Output of a DFT surrogate for possibly hypothetical materials.

ML-r2SCAN meta-GGA run on Pt5Ag3 (space group Pmma), neutral platinum monovacancy (V(Pt)) finished: change in net spin moment caused by a single vacancy = 0.00 μB